B8V3Zn in No. 191 by ML-r²SCAN => absorption of a small sphere in water (700 to 1350 nm) 4.58 μm²/μm³
Y2Co2Ga in Immm by ML-r²SCAN => absorption of a small sphere in water (700 to 1350 nm) 5.21 μm²/μm³
Ga2Y3Zn4 in No. 12 by ML-r²SCAN => absorption of a small sphere in water (700 to 1350 nm) 6.12 μm²/μm³
BaNPdTa3 in No. 11 by ML-r2SCAN+rVV10 => absorption of a small sphere in water (700 to 1350 nm) 5.52 μm²/μm³